| compound | space group | method | remark | result |
|---|---|---|---|---|
| Mn3Ru4Ga(110) | Pmmm, orthorhombic | ML-RPBE | - | N adsorption energy (RPBE) -0.95 eV |
| monolayer MoS2 on Rh(111) | - | ML-r²SCAN+rVV10 with HSE06 band edges | this method failed a lab check | electron Schottky barrier 0.86 eV |
| BaAg2Y3 | Cmcm, orthorhombic | ML-r2SCAN | - | r2SCAN plasma frequency 1.97 eV |
| As2O5Te | C2/c, monoclinic | ML-r2SCAN | - | static relative permittivity 12.8 |